ML estimates for materials that may not exist (not calculations).

Calculations on a-(TiO2)0.592(B2O3)0.254(P2O5)0.155 with ML-r²SCAN with HSE06's shift (remark: a learned potential made the glass; this method failed a lab check) yield an estimated E_Tauc of 4.32 eV.

With ML-r²SCAN with HSE06's shift, we obtain for a-Ga19As42Se39 (at.%) (remark: a learned potential made the glass; this method failed a lab check) an estimated E_Tauc of 1.24 eV.

Calculations on a-Zr0.67Al0.33O0.898N0.624 with ML-r²SCAN with HSE06's shift (remark: a learned potential made the glass; this method failed a lab check) yield an estimated E_Tauc of 3.38 eV.

Calculations on a-(Al2O3)0.417(Ta2O5)0.157(SiO2)0.268(HfO2)0.157 with ML-r²SCAN with HSE06's shift (remark: a learned potential made the glass; this method failed a lab check) yield an estimated E_Tauc of 5.15 eV.

Calculations on a-Ga15Ge6Te79 (at.%) with ML-r²SCAN with HSE06's shift (remark: a learned potential made the glass; this method failed a lab check) yield an estimated E_Tauc of 0.64 eV.

Calculations on a-Si0.77Al0.23O1.49N0.263 with ML-r²SCAN with HSE06's shift (remark: a learned potential made the glass; this method failed a lab check) yield an estimated E_Tauc of 6.08 eV.

Calculations on a-(Ta2O5)0.478(Bi2O3)0.195(ZnO)0.23(Al2O3)0.097 with ML-r²SCAN with HSE06's shift (remark: a learned potential made the glass; this method failed a lab check) yield an estimated E_Tauc of 4.36 eV.

Calculations on amorphous Sn42Nb25In20Hf13 oxide with ML-r²SCAN with HSE06's shift (remark: a learned potential made the glass; this method failed a lab check) yield an estimated E_Tauc of 3.62 eV.

Calculations on a-In16Ge8Sb8Se68 (at.%) with ML-r²SCAN with HSE06's shift (remark: a learned potential made the glass; this method failed a lab check) yield an estimated E_Tauc of 1.43 eV.

With ML-r²SCAN with HSE06's shift, we obtain for amorphous Ga94B6 oxide (remark: a learned potential made the glass; this method failed a lab check) an estimated E_Tauc of 3.44 eV.

With ML-r²SCAN with HSE06's shift, we obtain for a-As4Te44Se52 (at.%) (remark: a learned potential made the glass; this method failed a lab check) an estimated E_Tauc of 0.78 eV.

With ML-r²SCAN with HSE06's shift, we obtain for a-(TiO2)0.507(Nb2O5)0.194(Bi2O3)0.164(Ta2O5)0.134 (remark: a learned potential made the glass; this method failed a lab check) an estimated E_Tauc of 3.94 eV.

With ML-r²SCAN with HSE06's shift, we obtain for amorphous Si82P9Ba5B4 oxide (remark: a learned potential made the glass; this method failed a lab check) an estimated E_Tauc of 7.32 eV.

With ML-r²SCAN with HSE06's shift, we obtain for a-(SiO2)0.786(P2O5)0.11(Y2O3)0.046(ZnO)0.058 (remark: a learned potential made the glass; this method failed a lab check) an estimated E_Tauc of 6.80 eV.

With ML-r²SCAN with HSE06's shift, we obtain for amorphous Al43Y24Hf22Te11 oxide (remark: a learned potential made the glass; this method failed a lab check) an estimated E_Tauc of 4.63 eV.

Calculations on amorphous La94Sn6 oxynitride with 72% N with ML-r²SCAN with HSE06's shift (remark: a learned potential made the glass; this method failed a lab check) yield an estimated E_Tauc of 2.45 eV.

With ML-r²SCAN with HSE06's shift, we obtain for a-Si0.87Y0.13O1.2N0.49 (remark: a learned potential made the glass; this method failed a lab check) an estimated E_Tauc of 5.20 eV.

Calculations on a-(Ga2O3)0.504(SrO)0.286(WO3)0.211 with ML-r²SCAN with HSE06's shift (remark: a learned potential made the glass; this method failed a lab check) yield an estimated E_Tauc of 4.26 eV.

Calculations on amorphous Al66Si16Hf12Ti6 oxide with ML-r²SCAN with HSE06's shift (remark: a learned potential made the glass; this method failed a lab check) yield an estimated E_Tauc of 4.47 eV.

Calculations on amorphous Si61P22B17 oxide with ML-r²SCAN with HSE06's shift (remark: a learned potential made the glass; this method failed a lab check) yield an estimated E_Tauc of 7.86 eV.

Calculations on a-Sn36Te51Se13 (at.%) with ML-r²SCAN with HSE06's shift (remark: a learned potential made the glass; this method failed a lab check) yield an estimated E_Tauc of 0.42 eV.

Calculations on a-(SnO2)0.84(TeO2)0.16 with ML-r²SCAN with HSE06's shift (remark: a learned potential made the glass; this method failed a lab check) yield an estimated E_Tauc of 2.50 eV.

Calculations on amorphous Zr43Al41Bi16 oxynitride with 50% N with ML-r²SCAN with HSE06's shift (remark: a learned potential made the glass; this method failed a lab check) yield an estimated E_Tauc of 3.08 eV.

With ML-r²SCAN with HSE06's shift, we obtain for a-Ga4Ge24Se72 (at.%) (remark: a learned potential made the glass; this method failed a lab check) an estimated E_Tauc of 1.68 eV.